# Properties predicted by machine learning for real and hypothetical materials (not calculations)

Within ML-r2SCAN on a learned potential's paths, Ca migration by the interstitial mechanism in Ca3Al4Ga2O12 [P1] (charge: 2, path: the easiest) is found to have an E_mig of 0.9 eV.

Within ML-r2SCAN, a-Hf0.59Si0.41O1.333N0.444 (remark: a learned potential made the glass) is found to have a dielectric constant κ (static) of 14.

C4H6MnO5 [Pna2_1, #33] was studied in ML-r2SCAN+U, where its shear modulus μ equals 11 GPa.

Within ML-HSE06, the Cu interstitial (Cu(i)) in S3 Sc2 [C2/m, #12] (remark: further charges may be stable) is found to have a (+1/0) CTL above the VBM of 1.9 eV.

Sc1 Si2 Zr2 [P4/mbm, #127] was studied in ML-r2SCAN, where its predicted VBM–CBM gap equals 0.0 eV.

amorphous Y81Zr19 oxide was studied in ML-r2SCAN+rVV10 (remark: a learned potential made the glass), where its mass per unit volume equals 5.2 g cm⁻³.

Within ML-r2SCAN with HSE06's shift, a-(HfO2)0.72(SiO2)0.14(TiO2)0.14 (remark: a learned potential made the glass; this method failed a lab check) is found to have a predicted E_Tauc of 4.4 eV.

A neutral missing P atom (VP) in Cu3 O10 P2 Ti1 [P2_1/m, #11] (phosphorus chemical potential at its upper limit) was studied in ML-r2SCAN, where its defect formation energy equals 11.7 eV.

the (1 0 3) Hf1 Se1 Sn1 surface [P4/nmm, #129] was studied in ML-r2SCAN, where its E_vac − EF equals 4.4 eV.

Migration of the Al interstitial in Al1 Ga7 P8 [F-43m, #216] (ion charge: 3, path: the easiest) was studied in ML-r2SCAN on a learned potential's paths, where its E_mig equals 1.3 eV.

A Cu substitutional on Mg (CuMg) in Mg2 N2 Sr1 [P-3m1, #164] was studied in ML-HSE06 (remark: further charges may be stable), where its (0/−1) CTL above the VBM equals 1.2 eV.

In3GaTe6 [Pnnm] (at 300 K) was studied in ML-r2SCAN, where its lattice thermal conductivity κ_pure of isotopically pure material equals 0.7 W/m-K.